ML estimates for materials that may not exist (not calculations).

## Nb5Al7 [Pmm2]
ML-r2SCAN results
absorptance averaged over the solar spectrum in the opaque limit: 43.8 %